Within ML-r2SCAN+rVV10 with HSE06 band edges, a cubic NdSe (100)/cubic MgO (100) stack (remark: this method failed a lab check; 4f levels left out) is found to have a Φ_Bn of 2.4 eV.

KZr2SbSe6 [P-31m] (at 300 K) was studied in ML-r²SCAN, where its lattice thermal conductivity without isotope scattering equals 1.3 W/m-K.

Within ML-r²SCAN, CsYO2 [R-3m] is found to have an average electron effective mass of 0.5 m₀.

Within ML-r2SCAN+rVV10, 1L SnS2 contacted by In (001) is found to have an unrelaxed interfacial cleavage energy of 0.9 J/m^2.

largely disordered Ru3Sr in contact with amorphous Al2O3 was studied in ML-r²SCAN (remark: a learned potential made the glass), where its work of separation with slabs frozen at the interface geometry equals 3.1 J/m^2.

Cu2MgHfO4 [C2/m] was studied in ML-r2SCAN+U, where its heat of formation equals -2.4 eV/atom.

Within ML-r²SCAN, Mg5GaSn4 [P4/mmm] is found to have a plasma energy of 9.0 eV.

monoclinic Mg7Mo8O38Sr7 [C2/m] was studied in ML-HSE, where its predicted bandgap equals 4.8 eV.

AgBiO(SeO4) [C2/c] was studied in ML-r²SCAN, where its shear modulus equals 18 GPa.

Within ML-r²SCAN, monoclinic Ca2N4SnZr [P2/c] is found to have a clamped-ion permittivity ε_∞ computed with the r2SCAN functional of 7.2.

Within ML-r2SCAN with HSE06 band edges, CdTe (110) covered by NbPt2 (remark: this method failed a lab check) is found to have a Φ_Bn of 0.1 eV.

Within ML-r2SCAN+rVV10 with HSE06 band edges, O on Se's site in RbBSe3 [P21/c] (in the growth that favours it most) (remark: further charges may be stable) is found to have a formation energy for E_F in the middle of the band gap of 0.8 eV.

Within ML-r2SCAN+rVV10 with HSE06 band edges, an orthorhombic CuSe2 (010)/rhombohedral RhF3 (01-12) stack (remark: this method failed a lab check) is found to have a Φ_Bn of 1.5 eV.

Within ML-HSE, amorphous As30Ge16Si18Se36 (remark: a learned potential made the glass) is found to have a predicted electronic gap not counting tail states of 2.0 eV.

Strontium vacancy hopping in orthorhombic O3PdSr [Pnma] (ion charge: 2, path: the easiest) was studied in ML-r2SCAN on a learned potential's paths, where its E_mig equals 2.8 eV.

amorphous Mo48B24P23Zr5 oxide was studied in ML-r2SCAN+rVV10 (remark: a learned potential made the glass), where its ρ equals 3.7 g/cm^3.